* Pnnm RuAs2(010) on R-3m Sr2NI(10-14): ML-r2SCAN+rVV10 with HSE06 band edges valence band offset ΔE<sub>v</sub> (positive if lower in Sr<sub>2</sub>NI) 0.12 eV
* I4/mmm Ba4As2O(110) on Fd-3m Si(111): ML-r2SCAN+rVV10 with HSE06 band edges valence band offset ΔE<sub>v</sub> (positive if lower in Si) 0.19 eV
* tetragonal CuBSe<sub>2</sub>(110)/tetragonal SnO<sub>2</sub>(100) junction: ML-r2SCAN+rVV10 with HSE06 band edges valence band offset ΔE<sub>v</sub> (positive if lower in SnO<sub>2</sub>) 2.96 eV
* cubic NaBr(100)/orthorhombic MoO<sub>3</sub>(100) junction: ML-r2SCAN+rVV10 with HSE06 band edges valence band offset ΔE<sub>v</sub> (positive if lower in MoO<sub>3</sub>) 2.45 eV
* tetragonal SnO(001)/α-ZnAl<sub>2</sub>S<sub>4</sub>(100) junction: ML-r2SCAN+rVV10 with HSE06 band edges valence band offset ΔE<sub>v</sub> (positive if lower in ZnAl<sub>2</sub>S<sub>4</sub>) 2.51 eV
* F-43m BP(110) on F-43m GaAs(110), fit 2: ML-r2SCAN+rVV10 with HSE06 band edges valence band offset ΔE<sub>v</sub> (positive if lower in GaAs) -0.05 eV
* orthorhombic SrCaSi(001)/cubic PbS(110) junction: ML-r2SCAN+rVV10 with HSE06 band edges valence band offset ΔE<sub>v</sub> (positive if lower in PbS) 0.55 eV
* R-3m Ba3As2O8(0001) on P63/m Si3N4(0001), fit 2: ML-r2SCAN+rVV10 with HSE06 band edges valence band offset ΔE<sub>v</sub> (positive if lower in Si<sub>3</sub>N<sub>4</sub>) -3.19 eV
* cubic BaTe(100)/orthorhombic Y<sub>3</sub>TaO<sub>7</sub>(010) junction, coincidence cell 2: ML-r2SCAN+rVV10 with HSE06 band edges valence band offset ΔE<sub>v</sub> (positive if lower in Y<sub>3</sub>TaO<sub>7</sub>) 2.21 eV
* orthorhombic PtGeSe(010)/cubic PbSe(100) junction: ML-r2SCAN+rVV10 with HSE06 band edges valence band offset ΔE<sub>v</sub> (positive if lower in PbSe) -0.62 eV
* hexagonal InGaO<sub>3</sub>(11-20)/rhombohedral RbSmO<sub>2</sub>(10-11) junction, coincidence cell 2: ML-r2SCAN+rVV10 with HSE06 band edges (remark: 4f levels left out) valence band offset ΔE<sub>v</sub> (positive if lower in RbSmO<sub>2</sub>) -0.48 eV
* rhombohedral CdCN<sub>2</sub>(01-12)/rhombohedral Bi<sub>2</sub>Te<sub>2</sub>S(0001) junction: ML-r2SCAN+rVV10 with HSE06 band edges valence band offset ΔE<sub>v</sub> (positive if lower in Bi<sub>2</sub>Te<sub>2</sub>S) -0.09 eV
* tetragonal Ba<sub>2</sub>PbO<sub>4</sub>(001)/kesterite Cu<sub>2</sub>ZnGeTe<sub>4</sub>(001) junction: ML-r2SCAN+rVV10 with HSE06 band edges valence band offset ΔE<sub>v</sub> (positive if lower in Cu<sub>2</sub>ZnGeTe<sub>4</sub>) -2.14 eV
* trigonal HfS<sub>2</sub>(0001)/trigonal BaMg<sub>2</sub>Sb<sub>2</sub>(10-11) junction, coincidence cell 2: ML-r2SCAN+rVV10 with HSE06 band edges valence band offset ΔE<sub>v</sub> (positive if lower in BaMg<sub>2</sub>Sb<sub>2</sub>) -1.69 eV
* Im-3 IrP3(110) on Fd-3m Si(100): ML-r2SCAN+rVV10 with HSE06 band edges valence band offset ΔE<sub>v</sub> (positive if lower in Si) 0.85 eV
* hexagonal InGaO<sub>3</sub>(0001)/cubic K<sub>2</sub>PdCl<sub>6</sub>(111) junction: ML-r2SCAN+rVV10 with HSE06 band edges valence band offset ΔE<sub>v</sub> (positive if lower in K<sub>2</sub>PdCl<sub>6</sub>) 0.10 eV